## a-SiTiOxNy (Si:Ti = 97:3, O:N = 27:73)
ML-r²SCAN+rVV10 results
remark: a learned potential made the glass
mass density: 2.95 g/cc

## C12H15N3S2 (Cc)
ML-r²SCAN+rVV10 results
formation energy: -0.03 eV/atom

## Pt3Mn4Be3O12Se (P-43n, #218), 300 K
ML-r²SCAN+U results
isotope-pure lattice thermal conductivity (LTC): 11.3 W/(m K)

## amorphous SiO2/HfO2 with a dipole layer of Ac oxide (10.9×10¹⁴ cations/cm²)
ML-DFT (r2SCAN) results
remark: a learned potential made the glass; this method failed a lab check; the HfO2 is largely crystalline
gate threshold voltage shift: -0.599 V